Sb(0001) on V2O5(001) (shcherbinaite structure) | ML-r²SCAN+rVV10 with HSE06 band edges | electron barrier: 0.54 eV
Cu(111) on AlF3(10−10) (rhombohedral trifluoride structure) | ML-r²SCAN+rVV10 with HSE06 band edges | electron barrier: 2.50 eV